Machine-learning estimates, not calculations

crystal & system & functional & migration barrier [eV] \\
\hline
SiC & 0 state of Hf substituting Si and migrating via a Si vacancy, 4H & ML-estimated HSE06 & 5.87 \\